Estimates for ideal, clean interfaces

ML-r2SCAN+rVV10 run on tetragonal WSi2(001)/orthorhombic BaSi2O5(100) interface (remark: this method failed a lab check: work of separation) finished: work of separation = 0.29 J/m²
ML-r2SCAN+rVV10 run on P4/nmm InBi(001) on P63/mmc Ti3Al(0001) finished: work of separation = 1.92 J/m²
ML-r2SCAN+rVV10 run on C2/m CoGe(001) on P63/mmc Ti2InN(0001) finished: work of separation = 4.42 J/m²
ML-r2SCAN+rVV10 run on AlB2-type YSi2(10-11)/tetragonal Ni2B(110) interface finished: work of separation = 3.62 J/m²
ML-r2SCAN+rVV10 run on I4/mcm TiSb2(101) on P-3m1 Er2O2Se(0001) (remark: this method failed a lab check: work of separation) finished: work of separation = 0.98 J/m²
ML-r2SCAN+rVV10 run on Mo(110) on SrF2(111) (fluorite structure) (remark: this method failed a lab check: a work of adhesion's change between two substrates) finished: work of separation = 0.58 J/m²
ML-r2SCAN+rVV10 run on Fm-3m Co2MnGe(100) on Fm-3m NdSe(100) finished: work of separation = 2.53 J/m²
ML-r2SCAN+rVV10 run on bcc Li(110)/trigonal B2O3(01-11) interface (remark: this method failed a lab check: work of separation) finished: work of separation = 0.9 J/m²